formula, symmetry, functional, photovoltaic efficiency limit of a 0.5 μm film from direct optical transitions [%]
KLiRa2(BO3)2, #12, ML-r2SCAN shifted to the HSE06 gap, 0.1
SOF2, #29, ML-r2SCAN+rVV10 shifted to the HSE06 gap, 0.0